Estimates for ideal, clean interfaces

1. KI(100) (Fm3̄m)/AgTcO₄(101) (I4₁/a) junction: ML-estimated r2SCAN+rVV10 work of separation 0.48 J/m²
2. Rh(111) deposited on PbWO₄(001): ML-estimated r2SCAN+rVV10 (remark: this method failed a lab check: a work of adhesion's change between two substrates) work of separation 0.99 J/m²
3. ScAl₃(111) (Pm3̄m)/Sb₂Te₃(0001) (R3̄m) junction: ML-estimated r2SCAN+rVV10 (remark: this method failed a lab check: work of separation) work of separation 0.78 J/m²
4. Pnma Pt2Ge3(201) on Fm-3m Au(110): ML-estimated r2SCAN+rVV10 work of separation 2.15 J/m²